melt-quenched amorphous aluminum titanium silicon oxide (Al<sub>0.63</sub>Ti<sub>0.27</sub>Si<sub>0.1</sub>O<sub>1.685</sub>); ML-r²SCAN+rVV10 (remark: a learned potential made the glass); mass density (ρ): 3.31 g/cm3
amorphous Sn42Zn35W23 oxide; ML-r²SCAN+rVV10 (remark: a learned potential made the glass); mass density (ρ): 6.42 g/cm3
melt-quenched amorphous lanthanum phosphorus oxide (La<sub>0.92</sub>P<sub>0.08</sub>O<sub>1.58</sub>); ML-r²SCAN+rVV10 (remark: a learned potential made the glass); mass density (ρ): 6.04 g/cm3
melt-quenched amorphous SiTaON (24.8 at.% Si, 12.8 at.% Ta, 24.4 at.% O and 38.1 at.% N); ML-r²SCAN+rVV10 (remark: a learned potential made the glass); mass density (ρ): 5.34 g/cm3
melt-quenched amorphous Se-Ge-As-Ag (32 at.% Ge, 22 at.% As and 7 at.% Ag, balance Se); ML-r²SCAN+rVV10 (remark: a learned potential made the glass); mass density (ρ): 5.05 g/cm3
melt-quenched amorphous silicon bismuth boron oxide (Si<sub>0.52</sub>Bi<sub>0.39</sub>B<sub>0.09</sub>O<sub>1.76</sub>); ML-r²SCAN+rVV10 (remark: a learned potential made the glass); mass density (ρ): 5.14 g/cm3
melt-quenched amorphous HfGeON (29.8 at.% Hf, 4.4 at.% Ge, 60.5 at.% O and 5.3 at.% N); ML-r²SCAN+rVV10 (remark: a learned potential made the glass); mass density (ρ): 8.95 g/cm3
amorphous Si52Ni31Zn17 oxynitride with 33% N; ML-r²SCAN+rVV10 (remark: a learned potential made the glass); mass density (ρ): 3.64 g/cm3
melt-quenched amorphous SiAlLaON (16.9 at.% Si, 16.9 at.% Al, 8.5 at.% La, 28.8 at.% O and 28.8 at.% N); ML-r²SCAN+rVV10 (remark: a learned potential made the glass); mass density (ρ): 3.91 g/cm3
melt-quenched amorphous tungsten strontium oxide (W<sub>0.64</sub>Sr<sub>0.36</sub>O<sub>2.28</sub>); ML-r²SCAN+rVV10 (remark: a learned potential made the glass); mass density (ρ): 5.65 g/cm3
amorphous Ga64Y32N4 oxide; ML-r²SCAN+rVV10 (remark: a learned potential made the glass); mass density (ρ): 5.17 g/cm3
melt-quenched amorphous S-Se-P (36 at.% Se and 13 at.% P, balance S); ML-r²SCAN+rVV10 (remark: a learned potential made the glass); mass density (ρ): 2.84 g/cm3
melt-quenched amorphous TiMgAlON (32.5 at.% Ti, 6 at.% Mg, 4.3 at.% Al, 16.6 at.% O and 40.6 at.% N); ML-r²SCAN+rVV10 (remark: a learned potential made the glass); mass density (ρ): 3.96 g/cm3
melt-quenched amorphous tantalum magnesium oxide (Ta<sub>0.58</sub>Mg<sub>0.42</sub>O<sub>1.87</sub>); ML-r²SCAN+rVV10 (remark: a learned potential made the glass); mass density (ρ): 6.68 g/cm3
amorphous Si55Al40Zn5 oxide; ML-r²SCAN+rVV10 (remark: a learned potential made the glass); mass density (ρ): 2.60 g/cm3
a-Co-Cr-Pb (12 at.% Cr and 5 at.% Pb, balance Co); ML-r²SCAN (remark: a learned potential made the glass); mass density (ρ): 8.90 g/cm3